A fitted model's guesses for possibly hypothetical materials:

K3 Li4 O16 Pa3 Ta2 (Imm2, No. 44) by ML-HSE06 hybrid DFT -> predicted band-gap energy 4.7 eV
melt-quenched amorphous La0.86Zr0.1Si0.04O1.181N0.259 by ML-r2SCAN+rVV10 (remark: a learned potential made the glass) -> mass per unit volume 6.0 g/cm3